Surrogate-model predictions

α-Al2O3 in R-3c, Sn on Al's site next to a vacancy of Al by surrogate HSE06 (remark: shallow levels aren't counted) => donor level (+1/0) above Ev 1.12 eV
zinc-blende AlAs in #216, substitutional Ba impurity at the Al site next to the Ni interstitial by estimated HSE06 (remark: shallow levels aren't counted) => double donor level (+2/+1) above Ev 0.08 eV
2H-AlN, substitutional Ba impurity at the Al site next to a substitutional La impurity at the Al site by ML-predicted HSE06 (remark: shallow levels aren't counted) => acceptor ionization energy (0/−1) 1.69 eV
monoclinic HfO2 in P21/c, P on Hf's site next to Ta on Hf's site by surrogate HSE06 (remark: shallow levels aren't counted) => triple acceptor level (−2/−3) above Ev 5.12 eV
diamond (C), substitutional Li next to substitutional Te by ML-estimated HSE06 (remark: shallow levels aren't counted) => transition level (+1/−1) above Ev 2.86 eV
monoclinic HfZrO4 in #7, substitutional Lu impurity at the Hf site next to a substitutional Y impurity at the Hf site, an ordered alloy by surrogate HSE06 (remark: shallow levels aren't counted) => transition level (0/−2) above Ev 1.05 eV
zinc-blende InP, In vacancy next to the Fe interstitial by ML-estimated HSE06 (remark: shallow levels aren't counted) => double acceptor level (−1/−2) above Ev 1.34 eV
zinc-blende SiC, substitutional F impurity at the C site next to a substitutional Sn impurity at the Si site by ML-predicted HSE06 (remark: shallow levels aren't counted) => transition level (+3/+1) above Ev 0.73 eV
wurtzite GaN in #186, Ga vacancy next to interstitial N by ML-estimated HSE06 (remark: shallow levels aren't counted) => donor level (+1/0) above Ev 1.08 eV
zinc-blende ZnS, substitutional F impurity at the S site next to a substitutional P impurity at the Zn site by ML-HSE06 (remark: shallow levels aren't counted) => double donor level (+2/+1) above Ev 1.57 eV
monoclinic ZrO2, substitutional Mg impurity at the Zr site next to a substitutional Nb impurity at the Zr site by ML-predicted HSE06 (remark: shallow levels aren't counted) => transition level (+1/−1) above Ev 1.17 eV
zinc-blende SiGe in #216, F interstitial next to the Mn interstitial, an ordered alloy by ML-estimated HSE06 (remark: shallow levels aren't counted) => donor level (+1/0) above Ev 0.5 eV
bixbyite In2O3, substitutional Cl impurity at the O site next to an O vacancy by ML-estimated HSE06 (remark: shallow levels aren't counted) => double donor level (+2/+1) above Ev 2.42 eV
h-BN in #194, substitutional Ba impurity at the B site next to a substitutional Be impurity at the B site by ML-predicted HSE06 (remark: shallow levels aren't counted) => double donor level (+2/+1) above Ev 0.15 eV
rutile GeO2, substitutional Be impurity at the Ge site next to a substitutional I impurity at the O site by ML-predicted HSE06 (remark: shallow levels aren't counted) => acceptor ionization energy (0/−1) 1.59 eV
2H-MoS2 in #194, substitutional Be impurity at the Mo site next to the O interstitial by ML-HSE06 (remark: shallow levels aren't counted) => double acceptor level (−1/−2) above Ev 0.79 eV
Ge-I, substitutional Sb next to the N interstitial by estimated HSE06 (remark: shallow levels aren't counted) => double donor level (+2/+1) above Ev 0.01 eV
InGaZnO4 in P2/m, Ge on Ga's site next to Nb on Zn's site, an ordered alloy by ML-predicted HSE06 (remark: shallow levels aren't counted) => triple donor level (+3/+2) above Ev 2.29 eV
tetragonal SrTiO3, Co interstitial next to the Fe interstitial by ML-HSE06 (remark: shallow levels aren't counted) => transition level (+5/+4) above Ev 1.04 eV
β-Ga2O3, substitutional Li impurity at the Ga site next to the Ni interstitial by estimated HSE06 (remark: shallow levels aren't counted) => double donor level (+2/+1) above Ev 0.6 eV
β-Si3N4 in P63/m, C on Si's site next to interstitial Mn by surrogate HSE06 (remark: shallow levels aren't counted) => triple donor level (+3/+2) above Ev 0.11 eV
rutile SnO2, substitutional La impurity at the Sn site next to a substitutional S impurity at the O site by ML-predicted HSE06 (remark: shallow levels aren't counted) => transition level (+1/−1) above Ev 1.87 eV